Approximate values from a learned model for real and hypothetical materials (not simulated directly):

With ML-r²SCAN, we obtain for a-Al₀.₃₆Mg₀.₃₃Si₀.₂₅Ti₀.₀₆Ox (remark: a learned potential made the glass) a predicted electronic gap counting tail states of 3.49 eV.

With ML-r²SCAN, we obtain for As4 La3 Ni2 (space group Pm) a B0 of 86 GPa.

Calculations on a (101̄4) slab of Ba1 S2 Sr1 (space group R3̄m) with an ML model of the study of adsorption in HSE06+D4 (starting from r2SCAN's structures) yield an energy change on fluorine adsorption using the HSE06 hybrid functional with Grimme's D4 dispersion of 0.71 eV.

With ML-HSE06 + spin-orbit coupling, we obtain for an InₓGa₁₋ₓAs (x = 0.9375)/CdₓMg₁₋ₓSe (x = 0.5625) heterostructure grown on GaSb(001) (remark: this method failed a lab check) a valence band offset Ev(In₀.₉₃₇₅Ga₀.₀₆₂₅As) − Ev(Cd₀.₅₆₂₅Mg₀.₄₃₇₅Se) of 1.14 eV.

With ML-r²SCAN, we obtain for Vac_Li⁰ in Er1 Li2 P2 (space group Pmc2₁) (Li-rich limit) an E_form of 1.78 eV.

Calculations on the MgTe(112̄0)/Ba₂PdF₆(100) heterojunction with ML-r2SCAN+rVV10 with HSE06 band edges yield a valence band offset Ev(MgTe) − Ev(Ba₂PdF₆) of 2.38 eV.

With ML-r²SCAN, we obtain for Cr2 Nb1 W1 (space group I4/m) a Drude plasma energy ħΩ_p of 5.67 eV.

With ML-r2SCAN+rVV10 with HSE06 band edges, we obtain for Sc_Ba in Ag1 Ba1 Sc1 Se3 (space group P2₁/m) (in the growth regime where the defect forms most readily) (remark: further charges may be stable) a defect formation energy with EF halfway between the VBM and CBM of 1.84 eV.

With ML-r2SCANh, we obtain for C1 N2 Na2 (space group R32) a high-frequency dielectric constant ε∞ of 2.48.

With ML-r2SCAN+U, we obtain for BaBiFeTiO6 (space group Pmc21) a hole effective mass mp* of 2.90 m0.

With ML-r²SCAN, we obtain for Eu9Mn4S18 (space group C2/m) a modulus of elasticity in shear of 25.6 GPa.

Calculations on a film of Ti₂AlC(0001) on ScTaO₄(010) with ML-r2SCAN+rVV10 (remark: this method failed a lab check) yield an ideal work of separation of 2.56 J m-2.

Calculations on a (100) slab of Ni2 Rh1 Zr1 (space group P4/mmm) with ML-r²SCAN yield a surface energy per unit area of 2.43 J m-2.

With ML-r2SCAN+rVV10 with HSE06 band edges, we obtain for the TmN(100)/MnPS₃(001) heterojunction (remark: 4f levels left out) a valence band offset Ev(TmN) − Ev(MnPS₃) of 2.21 eV.

Calculations on an In₀.₅Ga₀.₅As₀.₁₈₇₅P₀.₈₁₂₅/Al₀.₉₃₇₅Ga₀.₀₆₂₅As₀.₆₂₅Sb₀.₃₇₅ heterostructure grown on GaAs(001) with ML-HSE06 + spin-orbit coupling (remark: this method failed a lab check) yield a valence band offset Ev(In₀.₅Ga₀.₅As₀.₁₈₇₅P₀.₈₁₂₅) − Ev(Al₀.₉₃₇₅Ga₀.₀₆₂₅As₀.₆₂₅Sb₀.₃₇₅) of -0.50 eV.

Calculations on HfSe₂ monolayer contacted by TiN(100) with ML-r2SCAN+rVV10 with HSE06 band edges (remark: this method failed a lab check) yield an electron injection barrier of 0.14 eV.